Learned estimates of DFT results for materials that may not exist (not first-principles results)

[ML-r²SCAN+rVV10, quasi-harmonic to first order] AlAs2BS2Zn2 [Cm]: mean linear thermal expansion coefficient at 300 K from r2SCAN = 6 ppm/°C
[ML-r²SCAN, quasi-harmonic to first order] TiWTc [Cmcm]: mean linear thermal expansion coefficient at 300 K from r2SCAN = 5 ppm/°C
[ML-DFT-r2SCAN] CrCu4Pd15 [P4/mmm]: αV/3 at 300 K = 13 ppm/°C
[ML-r²SCAN, quasi-harmonic to first order] Ag4AuSc5 [P4/mmm]: mean linear thermal expansion coefficient at 300 K from r2SCAN = 14 ppm/°C